ML-DD-RSH-CAM predicts that Sb vacancy in Al9Bi2Sb9 (space group R3m) (remark: further charges may be stable) has a transition level above valence band (0/-1) of 0.47 eV. ML-HSE06 hybrid DFT predicts that Na4Pd3O8 (space group No. 62) has a predicted band gap of 2.35 eV. ML-r2SCAN meta-GGA gives the (11-20) surface of Mn6Si2B (space group P-62m) a surface energy of 2.06 J/m². ML-r2SCAN+rVV10 gives a-La25.8Mg14Si2.5O57.7 (remark: a learned potential made the glass) a formation energy of -3.40 eV/atom.